Properties predicted by machine learning

crystal & theory & remark & Vt shift [V] \\
\hline
amorphous SiO2/HfO2 with a mixed-oxide dipole layer (75% Ga, 25% B) & ML-r2SCAN & a learned potential made the glass; this method failed a lab check; the HfO2 is largely crystalline & 0.097 \\